Surrogate-model predictions

Q: What does surrogate r2SCAN+rVV10 give for a scandium tantalate (010)/cadmium diphosphide (010) junction?
A: The work of separation is 0.62 J/m^2.